Neural-network predictions for possibly hypothetical materials (not simulated directly)

Calculations on CaMg3S4 [Pmmm] with ML-r2SCAN (remark: without LO-TO splitting) yield a maximum zone-center phonon frequency (no LO-TO splitting) of 345 1/cm. Calculations on Mn2Tl7CuSe11 [P4mm] with ML-r2SCAN+rVV10 (remark: without LO-TO splitting) yield a maximum zone-center phonon frequency (no LO-TO splitting) of 281 1/cm. With ML-r2SCAN+U, we obtain for double perovskite Ca2FeSbO6 (remark: without LO-TO splitting) a maximum zone-center phonon frequency (no LO-TO splitting) of 737 1/cm. With ML-r2SCAN, we obtain for Hg2OS [Pnma] (remark: without LO-TO splitting) a maximum zone-center phonon frequency (no LO-TO splitting) of 512 1/cm.